Estimated by a model fitted to DFT

Calculations on interstitial N atoms, q = -1 in ZrO2 (tetragonal) with surrogate HSE06 yield a migration barrier of 1.48 eV.

Calculations on Li migration by the vacancy mechanism in GaN (space group P63mc) (wurtzite, on Ga's site, paired with a vacancy of Ga, charge -5) with ML-HSE06 yield a diffusion barrier of 1.99 eV.

With ML-estimated r2SCAN, we obtain for interstitial P diffusion in Ge (space group Fd-3m) (diamond-cubic, charge +1) a migration enthalpy of 0.41 eV.

With estimated r2SCAN, we obtain for migration of interstitial Sn in Si2N2O (space group Cmc21) (orthorhombic, charge +4) a diffusion barrier of 1.42 eV.

With estimated r2SCAN, we obtain for vacancy-mediated F_O (V_O partner) carrying total charge +3 in SrTiO3 (tetragonal) a migration energy of 0.66 eV.

With ML-estimated HSE06, we obtain for Mo migration by the interstitial mechanism in ZnSe (space group F-43m) (zinc-blende, charge +3) a rate-limiting migration barrier of 1.46 eV.

Calculations on interstitial Mo diffusion in BAs (space group F-43m) (zinc-blende, charge +4) with ML-estimated r2SCAN yield a migration barrier of 2.75 eV.

With ML-estimated r2SCAN, we obtain for N on O moving with a neighbouring V_O with charge -1 in LiTaO3 (space group R3c) (rhombohedral) a migration enthalpy of 3.37 eV.